bilayer of LuAgP2Se6
functional: ML-r2SCAN+rVV10
remark: this method failed a lab check
work of separation: 0.256 J/m²

bilayer of U2PS2
functional: ML-r2SCAN+rVV10
remark: this method failed a lab check
work of separation: 0.344 J/m²

bilayer of NbTe2I2
functional: ML-r2SCAN+rVV10
remark: this method failed a lab check
work of separation: 0.238 J/m²

bilayer of TaSe2
functional: ML-r2SCAN+rVV10
remark: this method failed a lab check
work of separation: 0.359 J/m²